These calculated values have been blurred a little, so none is exact

Calculations on C replacing O (C_{O}) in HfO2 (#29) with approximate HSE06 hybrid DFT (remark: the host may rearrange around C_O(+6); C_O(+6) may not be converged; the host may rearrange around C_O(+4)) yield a (+6/+4) transition level above the valence band of 2.12 eV.